Surrogate-model predictions

| crystal | space group | system | theory | remark | transition level (4+/3+) above E<sub>v</sub> [eV] |
|---|---|---|---|---|---|
| alpha-Al2O3 | R-3c | Te on O's site next to interstitial N | estimated HSE06 | shallow levels aren't counted | 0.51 |